Surrogate-model predictions

- monoclinic Y2Si2O7 (110) with a rhombohedral TlErS2 (0001) overlayer: surrogate r²SCAN+rVV10 ideal work of separation 0.24 J/m²
- monoclinic Ni5Ge3 (100) with a trigonal Sc2C (01-11) overlayer: surrogate r²SCAN+rVV10 ideal work of separation 3.37 J/m²
- B3 BeTe (111)A with a body-centered cubic Nb (110) overlayer: surrogate r²SCAN+rVV10 (remark: this method failed a lab check: work of separation) ideal work of separation 2.1 J/m²
- hexagonal LaSeF (10-10) with an orthorhombic Ti6Ge5 (011) overlayer: surrogate r²SCAN+rVV10 (remark: this method failed a lab check: work of separation) ideal work of separation 0.89 J/m²
- cubic Nb3Ge (100) with an orthorhombic NiSi (001) overlayer: surrogate r²SCAN+rVV10 ideal work of separation 4.19 J/m²
- P21/c Ca3WO6(001) on Fm-3m NaCl(100): surrogate r²SCAN+rVV10 ideal work of separation 0.97 J/m²
- cubic La (100) with a hexagonal Nd (0001) overlayer: surrogate r²SCAN+rVV10 ideal work of separation 1.7 J/m²
- rhombohedral SbI3 (10-11) with a monoclinic MoO2 (10-1) overlayer: surrogate r²SCAN+rVV10 (remark: this method failed a lab check: work of separation) ideal work of separation 0.29 J/m²
- orthorhombic CuTe (001) with an orthorhombic HfSi (110) overlayer: surrogate r²SCAN+rVV10 ideal work of separation 0.89 J/m²
- rhombohedral NiS (02-21) with a tetragonal TiH2 (101) overlayer: surrogate r²SCAN+rVV10 ideal work of separation 1.88 J/m²
- Fm-3m Yb(111) on Fm-3m RbCl(100): surrogate r²SCAN+rVV10 (remark: this method failed a lab check: work of separation) ideal work of separation 0.24 J/m²
- Ba (110) on a ZrN (001) substrate: surrogate r²SCAN+rVV10 (remark: this method has passed no lab check, and failed one on pairs that react) ideal work of separation 0.98 J/m²
- P21/m Pt6Si5(001) on I41/amd ScVO4(100): surrogate r²SCAN+rVV10 (remark: this method failed a lab check: work of separation) ideal work of separation 1.07 J/m²
- rhombohedral NaN3 (11-20) with an orthorhombic Ru5Si3 (010) overlayer: surrogate r²SCAN+rVV10 (remark: this method failed a lab check: work of separation) ideal work of separation 0.76 J/m²
- Pd (001) on a Ta-terminated tungsten carbide-structured TaN (10−12) substrate: surrogate r²SCAN+rVV10 (remark: this method has passed no lab check, and failed one on pairs that react) ideal work of separation 4.96 J/m²
- 4H SiC (0001)B with a rhombohedral NiCl2 (0001) overlayer: surrogate r²SCAN+rVV10 ideal work of separation 0.49 J/m²